Estimates, from a fitted model

We study Na$_{2}$CuPbO$_{4}$, whose ML-estimated dielectric constant is 14.5.
We study ScCo$_{2}$TaO$_{6}$, whose ML-estimated dielectric constant is 17.2.